Estimates, from a fitted model

For each compound: ML-estimated elastic stiffness c_13 [GPa]; ML-estimated heat of formation [eV/atom]; ML-estimated H_V [gigapascals]; ML-estimated bulk modulus [GPa]
YHO2 is 54 -2.92 5.1 103
Sm2Se0.02S2.98 is 52 -2.35 3.37 84
Zn0.98Mn0.02O2H2 is 24.1 -1.36 2.20 38.8
AlPrP2O8 is 49.4 -3.18 8.9 92
Nd3Ni6P7 (neodymium nickel phosphide) is 94 -1.01 5.3 121
TaInSe4 (tantalum indium selenide) is 15.6 -0.73 1.91 36.9
P4/n SmCsH8N4 is 14.9 -0.52 2.24 24.8